cubic Sr2BiRuO6 (Fm-3m) by ML-r2SCAN meta-GGA → effective mass (holes) 0.7 m_0
W2In4C5 (R-3m) by ML-r2SCAN meta-GGA → direction-averaged coefficient of linear thermal expansion (CLTE) at 300 K 8 ppm/K
tetragonal BaPb3F8 (I4/mmm) by ML-r2SCAN meta-GGA → effective mass (holes) 4 m_0
(1 0 0) tetragonal AgBiF4 surface (P4/mmm), from the bulk band edges by ML-r2SCAN meta-GGA → ionisation energy 6.1 eV
monoclinic GdScBr6 (C2), T = 300 K by ML-r2SCAN+rVV10 → lattice thermal conductivity without isotope scattering 0.7 W m⁻¹ K⁻¹
a-Sn0.53In0.25Mg0.16W0.06Ox by ML-r2SCAN+rVV10 (remark: a learned potential made the glass) → formation energy relative to the pure elements -1.9 eV per atom
a-Pb–Te (21 at.% Pb and 79 at.% Te) by ML-r2SCAN with HSE06's shift (remark: a learned potential made the glass; this method failed a lab check) → estimated optical gap E_opt from Tauc extrapolation 0.6 eV
rhombohedral Mg2AlFeSe5 (R3) by ML-r2SCAN meta-GGA → bulk modulus 48 GPa